Compound; Space group; Functional; Energy separation between the two highest valence bands [eV]
Cs5BeInSbH7; P21; ML-r2SCAN+rVV10; 0.04
NaLiCaBr4; Imma; ML-r2SCAN+rVV10; 0.00
Pb2DyAlS5; Cmc21; ML-r2SCAN+rVV10; 0.09
FeGa2Al; P42/mnm; ML-DFT (r2SCAN); 0.01
Rb4PdP2Se8; P21/c; ML-r2SCAN+rVV10; 0.00
NaPbBiBr6; P-1; ML-r2SCAN+rVV10; 0.14
RbK4CuAs2; Imm2; ML-r2SCAN+rVV10; 0.10
C12H34Cl2P2S2; P-1; ML-r2SCAN+rVV10; 0.06
LiRa2Al(CN2)4; P212121; ML-DFT (r2SCAN); 0.00
Li2InGaSe4; I-4; ML-r2SCAN+rVV10; 0.03
K3Y2BiO6; C2/m; ML-DFT (r2SCAN); 0.97
NaRaFeH6; P3m1; ML-DFT (r2SCAN); 0.02
Ac2SnI2; R-3m; ML-r2SCAN+rVV10; 0.00
S12H18F4O6; Pca21; ML-r2SCAN+rVV10; 0.00
RbAgBiC4S3N4; P1; ML-DFT (r2SCAN); 0.29
C24H24Al2O6; P-1; ML-r2SCAN+rVV10; 0.13
Cs2UZrO6; Fm-3m; ML-DFT (r2SCAN); 0.00
Pb5Ta2O9Cl2; P63/mmc; ML-DFT (r2SCAN); 0.01
Hf3O5(O2); Immm; ML-r2SCAN+rVV10; 0.08
ScGa3(BO3)4; R32; ML-DFT (r2SCAN); 0.06
BaSr2TiO5; Immm; ML-DFT (r2SCAN); 0.03
Ba3CaTi2O8; P-3m1; ML-DFT (r2SCAN); 0.00
RbPF4; P21; ML-DFT (r2SCAN); 0.02
C13H15NOS2; P21; ML-r2SCAN+rVV10; 0.00
Nd3UO6Br3; P3m1; ML-DFT (r2SCAN); 0.13
GePSe3; R-3; ML-r2SCAN+rVV10; 0.56
Cu3TaTe4; P-43m; ML-DFT (r2SCAN); 0.00
Sr7Ge2NbN9; P21/m; ML-DFT (r2SCAN); 0.00
RuGe; P213; ML-DFT (r2SCAN); 0.14
Na3KCu2As2; Pm; ML-r2SCAN+rVV10; 0.13
K9BiP4S16; P21212; ML-r2SCAN+rVV10; 0.00
BiAs3S9; Cc; ML-DFT (r2SCAN); 0.00